Task: estimate the ML-r2SCAN result for Pd2Ti4La (P42/mnm, no. 136).
Answer: cohesive energy per atom 4.74 eV atom⁻¹

Task: estimate the ML-HSE06+SOC result for the ZnxMg1−xTe (x = 0.9375)/AlAs1−xSbx (x = 0.8125) heterojunction grown on GaSb(110).
Answer: estimated band gap E_g of Zn0.9375Mg0.0625Te 1.98 eV

Task: estimate the ML-r2SCAN+SOC result for InYS3 (Pnma, no. 62).
Answer: conduction-electron spin splitting 0.0 meV

Q: What does ML-r2SCAN+SOC give for Ga2MoO4(SeO3)2 (P-1)?
A: The conduction-electron spin splitting is 0.0 meV.